Estimates, from a fitted model

What's the ML-estimated band gap of Hf0.89V0.11S3? It's 1.7 eV.
What's the ML-estimated band gap of ZnHo2S4 (Fd-3m)? It's 2.5 eV.